Estimates, from a fitted model

Specification: ML-estimated thermal conductivity of Ti3BeZn6Se13, 1.50 W/(m K)
Caption: Ru7Si3 unit cell. ML-estimated melting point: 2496 K.